Machine-learning estimates, not calculations

[ML-HSE06] beta-Ga2O3 in C2/m, Mo in place of one Ga atom next to a missing O atom (remark: shallow levels aren't counted): +5/+4 ionization level above the VBM = 0.73 eV